ML-r2SCAN+rVV10 gives bilayer ThBr2Se2 (remark: this method failed a lab check) a W_sep of 0.22 J/m^2.